Estimates for ideal, clean interfaces

compound; functional; remark; separation work [J/m²]
C2/m TaAs2(20-1) on I4/m Nb5Se4(110); ML-r2SCAN+rVV10; -; 1.73
Hf3AlN(010)/CrB(021); ML-r2SCAN+rVV10; -; 6.09
hexagonal Co(10-10)/Hf3AlN(001); ML-r2SCAN+rVV10; -; 4.06
Cu2SnTe3(010)/ZrB2(10-11); ML-r2SCAN+rVV10; -; 1.76
P4/mmm TiAl(001) on Pa-3 MgTe2(100); ML-r2SCAN+rVV10; this method failed a lab check: work of separation; 2.7
Pmc21 AlGaN2(010) [wurtzite (10-10)] on R-3m RbDyO2(0001); ML-r2SCAN+rVV10; -; 0.58
Fm-3m Rh2P(111) on P63/mmc Ti2GaN(0001); ML-r2SCAN+rVV10; -; 4.58
KDyS2(0001)/Ba2SnO4(001); ML-r2SCAN+rVV10; -; 0.42
Ta2N(0001)/DyH2(111); ML-r2SCAN+rVV10; -; 2.61
Mo3Si(110)/MoC(11-20); ML-r2SCAN+rVV10; -; 5.03
Sr2Nb5O9(001)/Ti4O5(001); ML-r2SCAN+rVV10; -; 1.54
La2Zr2O7(110)/InBr(110); ML-r2SCAN+rVV10; -; 0.44